Estimates for ideal, clean interfaces

formula, functional, remark, work per unit area to separate the interface into two free surfaces [J m-2]
TiAl₃(001) [I4/mmm] covered by Zr₅Te₄(100) [I4/m], estimated r2SCAN+rVV10, -, 1.26
SrZrN₂(101̄4) [R3̄m] covered by CaO(100) [Fm3̄m], estimated r2SCAN+rVV10, -, 1.79
Na(110) [Im3̄m] covered by TmMg(100) [Pm3̄m], estimated r2SCAN+rVV10, -, 0.93
C(100) [Fd3̄m] covered by NbO(110) [Pm3̄m], estimated r2SCAN+rVV10, this method failed a lab check: work of separation, 3.1
YPo(100) [Fm3̄m] covered by Ag(111) [Fm3̄m], estimated r2SCAN+rVV10, -, 1.19
ScSb(100) [Fm3̄m] covered by Hf₂Te(001) [C2/m], estimated r2SCAN+rVV10, -, 0.91
NiSb(0001) [P6₃/mmc] covered by Li(110) [Im3̄m], estimated r2SCAN+rVV10, -, 2.32
AlF₃(0001) [R3̄c] covered by BaSiO₃(001) [P2₁2₁2₁], estimated r2SCAN+rVV10, -, 0.57